Output of a DFT surrogate for known or invented materials (not calculations)

the junction between In$_{0.0625}$Ga$_{0.9375}$As$_{0.625}$Sb$_{0.375}$ and AlGaAs (Al fraction 0.0625), (001) orientation, at the in-plane lattice constant of GaAs was studied in ML-HSE06 + spin-orbit coupling (remark: this method failed a lab check), where its conduction band discontinuity ΔE$_c$ (positive if higher in the second layer) equals -0.03 eV.

In0.625Ga0.375P0.875Sb0.125/In0.3125Al0.625Ga0.0625As0.9375P0.0625 on InP(001) was studied in ML-HSE06 + spin-orbit coupling (remark: this method failed a lab check), where its conduction band discontinuity ΔE$_c$ (positive if higher in the second layer) equals 0.38 eV.

Within ML-HSE06 + spin-orbit coupling, CdSe/In0.3125Al0.0625Ga0.625As on Ge(110) (remark: this method failed a lab check) is found to have a conduction band discontinuity ΔE$_c$ (positive if higher in the second layer) of 0.40 eV.

the junction between AlAs and GaAsSb (Sb fraction 0.8125), (001) orientation, at the in-plane lattice constant of AlAs$_{0.375}$Sb$_{0.625}$ was studied in ML-HSE06 + spin-orbit coupling (remark: this method failed a lab check), where its conduction band discontinuity ΔE$_c$ (positive if higher in the second layer) equals 0.07 eV.

the junction between ZnCdSe (Zn fraction 0.4375) and InGaAs (In fraction 0.75), (110) orientation, at the in-plane lattice constant of InP was studied in ML-HSE06 + spin-orbit coupling (remark: this method failed a lab check), where its conduction band discontinuity ΔE$_c$ (positive if higher in the second layer) equals -0.27 eV.

the junction between In$_{0.75}$Al$_{0.25}$As$_{0.625}$P$_{0.375}$ and InAlP (In fraction 0.9375), (110) orientation, at the in-plane lattice constant of In$_{0.9375}$Ga$_{0.0625}$P was studied in ML-HSE06 + spin-orbit coupling (remark: this method failed a lab check), where its conduction band discontinuity ΔE$_c$ (positive if higher in the second layer) equals 0.00 eV.

Within ML-HSE06 + spin-orbit coupling, ZnSe0.4375Te0.5625/CdS0.25Se0.75 on InP(001) (remark: this method failed a lab check) is found to have a conduction band discontinuity ΔE$_c$ (positive if higher in the second layer) of -1.08 eV.

GaP/Al0.625Ga0.375As on GaAs(001) was studied in ML-HSE06 + spin-orbit coupling (remark: this method failed a lab check), where its conduction band discontinuity ΔE$_c$ (positive if higher in the second layer) equals 0.28 eV.

Within ML-HSE06 + spin-orbit coupling, GaSb/Hg0.375Mg0.625Se on InP(001) (remark: this method failed a lab check) is found to have a conduction band discontinuity ΔE$_c$ (positive if higher in the second layer) of -0.73 eV.

the junction between GaAsSb (Sb fraction 0.3125) and InAlAs (In fraction 0.6875), (001) orientation, at the in-plane lattice constant of In$_{0.625}$Al$_{0.375}$As was studied in ML-HSE06 + spin-orbit coupling (remark: this method failed a lab check), where its conduction band discontinuity ΔE$_c$ (positive if higher in the second layer) equals -0.02 eV.

the junction between SiGe (Ge fraction 0.84375) and SiSn (Sn fraction 0.0625), (001) orientation, at the in-plane lattice constant of Ge was studied in ML-HSE06 + spin-orbit coupling (remark: this method failed a lab check), where its conduction band discontinuity ΔE$_c$ (positive if higher in the second layer) equals -0.66 eV.

Within ML-HSE06 + spin-orbit coupling, In0.25Al0.5625Ga0.1875As0.5Sb0.5/AlAs0.3125Sb0.6875 on GaSb(001) (remark: this method failed a lab check) is found to have a conduction band discontinuity ΔE$_c$ (positive if higher in the second layer) of 0.21 eV.

the junction between CdTe and CdSTe (Te fraction 0.8125), (110) orientation, at the in-plane lattice constant of Hg$_{0.4375}$Mg$_{0.5625}$Te was studied in ML-HSE06 + spin-orbit coupling (remark: this method failed a lab check), where its conduction band discontinuity ΔE$_c$ (positive if higher in the second layer) equals -0.31 eV.

the junction between AlGaAs (Al fraction 0.3125) and Al$_{0.625}$Ga$_{0.375}$As$_{0.125}$P$_{0.875}$, (001) orientation, at the in-plane lattice constant of GaAs was studied in ML-HSE06 + spin-orbit coupling (remark: this method failed a lab check), where its conduction band discontinuity ΔE$_c$ (positive if higher in the second layer) equals -0.35 eV.

the junction between In$_{0.375}$Ga$_{0.625}$As$_{0.375}$P$_{0.625}$ and In$_{0.1875}$Al$_{0.1875}$Ga$_{0.625}$As, (001) orientation, at the in-plane lattice constant of InP was studied in ML-HSE06 + spin-orbit coupling (remark: this method failed a lab check), where its conduction band discontinuity ΔE$_c$ (positive if higher in the second layer) equals -0.03 eV.

Within ML-HSE06 + spin-orbit coupling, the junction between InGaAs (In fraction 0.8125) and InAlAs (In fraction 0.5), (001) orientation, at the in-plane lattice constant of In$_{0.75}$Al$_{0.25}$As (remark: this method failed a lab check) is found to have a conduction band discontinuity ΔE$_c$ (positive if higher in the second layer) of 0.63 eV.